Mo16H6Cl2N4 (space group #14)
functional: ML-HSE06
estimated E_gap: 0.00 eV